Output of a DFT surrogate (not simulated directly).

cubic PbTe(100) with a cubic RbBr(100) overlayer / ML-r²SCAN+rVV10 (remark: this method failed a lab check) / work of separation per unit area: 0.3 J/m^2
Ba4GeAs4 in Cc / ML-r²SCAN / estimated E_gap: 0.8 eV